crystal, space group, system, theory, remark, result
"junction between Hg0.5Zn0.5S0.0625Se0.9375 and Hg0.25Zn0.75Se, strained to InP (001)", -, -, ML-HSE06+SOC, this method failed a lab check, valence band step from Hg0.25Zn0.75Se to Hg0.5Zn0.5S0.0625Se0.9375 0.03 eV
PtSe2 monolayer supported on TaC(100), -, -, ML-r²SCAN+rVV10, -, Wad (unrelaxed) 1.10 J/m2
Cu2ZnSnS4, "I-4, No. 82", "Mg-for-Cu substitution (Mg_Cu), in the growth regime where the defect forms most readily", ML-r²SCAN with HSE06 band edges, further charges may be stable, E_form (EF at midgap) 0.50 eV
"a-Se-Ge-As (23 at.% Ge and 12 at.% As, balance Se)", -, -, an ML model of a learned potential, -, dens. 3.99 g/cc
(100) KNa2BN2 surface, "I4/mmm, No. 139", from the bulk band edges, ML-HSE06, -, valence band maximum below the vacuum level 2.70 eV
Mn2TiNb3O12, C2/m, -, ML-r2SCAN, -, high-frequency dielectric constant 5.95
Ba2Au3, "Cmcm, No. 63", "one gold and one barium atom with their lattice sites swapped, charge: 0", ML-r2SCAN, -, formation energy of a close antisite pair 3.11 eV
Sn2O3, "P21/c, No. 14", Ag at an interstitial site (Ag_i), "an ML model of the study of a defect (r²SCAN+rVV10, against HSE06's band edges)", further charges may be stable, defect formation energy at mid-gap under the most favorable growth conditions 1.53 eV
amorphous aluminum scandium silicon oxide (Al0.49Sc0.27Si0.24O1.62), -, -, an ML model of a learned potential, -, dens. 2.96 g/cc
TlBa3US6, "R-3c, No. 167", -, ML-r²SCAN+rVV10, -, valence-band hole effective mass 4.0 m_e
"junction between LaYO3 and Ba0.5Pb0.5HfO3, strained to PrScO3 (001)", -, -, an ML model of a dielectric-dependent hybrid+SOC, this method failed a lab check, conduction band step from LaYO3 to Ba0.5Pb0.5HfO3 -2.49 eV
(10-2) Ca2MgF6 surface, "P21/c, No. 14", from the bulk band edges, ML-r²SCAN+U, -, valence band maximum below the vacuum level 8.99 eV